Wherever a method is named below, the value is a machine-learned estimate of what it would give, not a calculation or measurement. Some random noise has been added.

The table lists the ML-HSE06 neutral-pair binding energy (positive when the pair is more stable than its separate neutral parts) for SiGe (F-43m) with one Re atom in place of a host Si atom sitting right next to a single W atom replacing Si as 0.7 eV.
Going by ML-HSE06, the neutral-state binding energy for the C_Ge substitutional defect and one Sb atom in place of a host Ge atom side by side in SiGe (F-43m) should be 0.3 eV.
In the case of Cu2O with one C atom in place of a host O atom sitting right next to a single F interstitial, the pair binding energy (energy of the isolated neutral defects minus that of the neutral pair) from ML-HSE06 is 0.99 eV.
The table lists the ML-HSE06 attachment energy (one extra neutral interstitial joining a neutral cluster, positive if bound) for one Fe atom in an interstitial position trapped by the dopant-decorated vacancy Zn3V in germanium as 1.99 eV.
ML-HSE06 predicts the pair binding strength (energy by which the neutral pair lies below its separate neutral constituents) for substitutional Ni on the Ge site adjacent to an extra W atom between lattice sites in Ge (Fd-3m) to be 2.3 eV.
Our ML-HSE06 estimate of the total binding energy (fully separated minus clustered, neutral charge states throughout) for the vacancy-dopant cluster Te2V in germanium is about 4.7 eV.
Evaluating the pairwise binding energy for ZrO2 containing a single Co atom replacing Zr and N at an interstitial site as nearest neighbours (remark: all defects neutral) with ML-HSE06 gives 2.4 eV.
Next is interstitial Mn where ZrGe2 (C49) meets SiGe(001) (remark: an idealized interface), where ML-r2SCAN puts the interfacial segregation energy (energy at the preferred interface site, taking the semiconductor interior as zero) at -2.25 eV.
With the ML-r2SCAN functional, the interfacial segregation energy (energy at the preferred interface site, taking the semiconductor interior as zero) for As substituting for Si where Ir2Si (Co2Si type) meets Si(110) (remark: an idealized interface) works out to about -0.75 eV.
